Rough figures, taken from calculations and perturbed at random.

Based on approximate r2SCAN meta-GGA, the upper bound on the migration barrier (within the (1 0 0) plane) for Y migration by the vacancy mechanism in HfO2 (P21/c, monoclinic, on Hf's site, paired with a vacancy of Hf, charge -5) (remark: The guest and the vacancy have formal charges of one sign, so they may repel, and be kept together only by the definition) is estimated at 3.03 eV.
If approximate r2SCAN meta-GGA is used for the In impurity in Co at T = 800 K, the resulting segregation energy at the deepest site is about -1.27 eV.
According to approximate HSE06 hybrid DFT, the transition level above valence band (-1/-2) for the complex formed by a Mo-on-W substitution and a C-on-S substitution in tungstenite (tungsten(IV) sulfide) (P6₃/mmc, no. 194) equals 2.19 eV.
The approximate r2SCAN with HSE06 band edges number for the electron barrier of Cu3Se2 on 3C-SiC(001) (remark: this method failed its lab check) is about 0.13 eV.
Turning to Si₀.₅Ge₀.₅ on (111) Si with Be substitution for either Ge or Si at the interface (impurity sheet density 0.65×10¹⁴ cm⁻²) (remark: the alloy is an ordered stand-in), the approximate r2SCAN meta-GGA segregation energy (from the interior of Si) amounts to -0.58 eV.
Going by approximate r2SCAN meta-GGA, the upper bound on the migration barrier (in all three dimensions) for In diffusing interstitially in wurtzite aluminium nitride (P6₃mc, no. 186, +1 charge state) (remark: r2SCAN's barrier changed by +0.47 eV from the smaller supercell to the larger, so it may not be converged in the cell's size) should be 1.90 eV.
Q: What is the approximate HSE06 hybrid DFT binding energy (positive if they attract) (between neutral defects) for Al on Zn's site next to Cl on Te's site in ZnTe (F-43m) (remark: the host may rearrange around Al_Zn–Cl_Te(0); Al_Zn–Cl_Te can rearrange into a lower defect)? A: about 1.81 eV.
Within the approximate r2SCAN meta-GGA approximation, the transition level above valence band (+1/-1) for Hf on Ga's site next to interstitial O in beta-Ga2O3 (C2/m) takes the value 1.8 eV.
The approximate r2SCAN meta-GGA result for the free energy of segregation to grain boundaries of the Nb impurity in Ni at T = 900 K is about -0.75 eV.
[approximate r2SCAN meta-GGA] The vacancy formation energy for diffusion of Cu-site Ag via Cu vacancies in fcc copper (Fm3̄m, no. 225) is 0.9 eV.
The table lists the approximate r2SCAN+rVV10 with HSE06 band edges conduction offset (film less substrate) for Pnma GeS(100) on Pm-3m RbCaF3(100) as about -3.69 eV.
Q: What is the approximate HSE06 hybrid DFT binding energy (positive if they attract) (between neutral defects) for the complex formed by the H interstitial and an Al-on-Hf substitution in monoclinic HfZrO₄ (hafnium zirconate) (Pc, no. 7, ordered alloy)? A: about 4.45 eV.
